formula & symmetry & method & E_form [eV/atom] \\
\hline
Ge₄ZnCo₃ & Im3̄m & ML-DFT (PBEsol) & -0.08 \\
FeTe₂₀Pd₆Pt & P6/mmm & ML-r2SCAN+rVV10 & -0.20 \\
La₂Pt₃In & Fmmm & ML-DFT (r2SCAN) & -1.07 \\
HfZr₄N₆ & C2/m & ML-DFT (r2SCAN) & -1.85 \\
CaMg₃Ti₄O₁₂ & Im3̄ & ML-r2SCAN+U+rVV10 & -3.29 \\
Ba₃Zn₃In₈ & Immm & ML-DFT (r2SCAN) & -0.41 \\
Cr₂Pt₉Ga & P4/mmm & ML-DFT (r2SCAN) & -0.37 \\
Lu₃Hf₂ScIr₁₀ & Pm & ML-DFT (r2SCAN) & -0.93 \\
C₁₆H₁₆O₅ & P2₁ & ML-r2SCAN+rVV10 & -0.25 \\
Sr₃CaHg & Cm & ML-DFT (r2SCAN) & -0.23 \\
TiGe₁₆MoSi₆O₄₈ & P1 & ML-DFT (r2SCAN) & -2.12 \\
AgPbRhF₆ & P4₂nm & ML-DFT (r2SCAN) & -1.89 \\